InP/In0.125Al0.1875Ga0.6875As0.8125P0.1875 on GaSb(001); ML-HSE06 + spin-orbit coupling (remark: this method failed a lab check); VBO (InP relative to In0.125Al0.1875Ga0.6875As0.8125P0.1875): -0.43 eV
Mn2MoS6 in bilayer form; ML-r²SCAN+rVV10 (remark: this method failed a lab check); work of adhesion (W_ad): 0.335 J m-2